# Properties predicted by machine learning for real and hypothetical materials (not first-principles results)

| compound | space group | method | intrinsic resistivity at 300 K [μΩ·cm] |
|---|---|---|---|
| Ni3Ru2Pt4 | I41/a | ML-DFT (PBEsol) | 31.7 |
| In7AgSb6Rh6 | Im-3m | ML-PBEsol + SOC | 55 |
| V2NbB3 | P-3m1 | ML-PBEsol + SOC | 14.7 |
| Hf5Nb9N5 | P4/mmm | ML-r2SCAN meta-GGA | 42.5 |
| Sc4P3 | I-43d | ML-r2SCAN meta-GGA | 92 |
| Zn8Ir7Rh3Au5 | Pm | ML-r2SCAN meta-GGA | 25.8 |
| NbNiAs2 | Pnma | ML-r2SCAN meta-GGA | 47 |
| Y2MgS3 | I4/mmm | ML-PBEsol + SOC | 33.5 |
| Rb2YO2 | P-3m1 | ML-DFT (PBEsol) | 7.5 |
| Ti4Fe2Si5 | Ibam | ML-DFT (PBEsol) | 119 |
| Pt3BiSbSe2 | P-1 | ML-DFT (PBEsol) | 39.3 |
| Ir2As | Fm-3m | ML-PBEsol + SOC | 5.8 |
| EuW2Rh3 | Pmc21 | ML-r2SCAN meta-GGA | 66 |
| Nd2SmP3PdPt2 | P1 | ML-r2SCAN meta-GGA | 76 |
| Zr3ScTiAuN3 | Pmm2 | ML-DFT (PBEsol) | 39.2 |
| LaMn13 | Fm-3c | ML-DFT (PBEsol) | 201 |